Estimated by a model fitted to DFT

Calculations on Pmn21 AgCd2GaS4(100) on Pnnm CaBr2(100) with ML-predicted r2SCAN+rVV10 yield an ideal work of separation (W_sep) of 0.44 J/m^2.

With ML-predicted r2SCAN+rVV10, we obtain for Fm-3m TaN(100) on Pm-3m Fe4N(100) an ideal work of separation (W_sep) of 3.15 J/m^2.

Calculations on tetragonal CuAu(110) deposited on tetragonal YB4(110) with ML-predicted r2SCAN+rVV10 yield an ideal work of separation (W_sep) of 3.17 J/m^2.

With ML-predicted r2SCAN+rVV10, we obtain for hexagonal NiSb(10-11) deposited on rhombohedral Ba2NF(10-14) (remark: this method failed a lab check: work of separation) an ideal work of separation (W_sep) of 1.61 J/m^2.